# Predictions of a model fitted to DFT for real and hypothetical materials (not calculations)

crystal, space group, theory, predicted band-gap energy [eV]
Sc2Ni3Ga2, Amm2, ML-SCAN, 0.0